Gd2AlO3N in I4mm, #107 / ML-r²SCAN / G: 122 GPa
interface between Ag(111) and scheelite-type LiYF4(101) / ML-r2SCAN+rVV10 (remark: this method failed a lab check) / interfacial work of separation: 0.38 J/m^2
interface between NiAl(110) and scheelite-type PbWO4(001) / ML-r2SCAN+rVV10 (remark: this method failed a lab check) / interfacial work of separation: 0.64 J/m^2
NdOSe in Cmce, #64 / ML-r²SCAN / G: 43.7 GPa
Ni3Ge deposited on H-terminated diamond(111) / ML-r²SCAN / areal energy density of the interface: 0.62 J/m^2
AcI3 in bilayer form / ML-r2SCAN+rVV10 (remark: this method failed a lab check) / work of adhesion: 0.207 J/m^2
Ti5AlI2 in bilayer form / ML-r2SCAN+rVV10 (remark: this method failed a lab check) / work of adhesion: 0.365 J/m^2
Ni3NbRe2 in Cmmm, #65, (010)-oriented surface / ML-r²SCAN / γ_surf: 2.61 J/m^2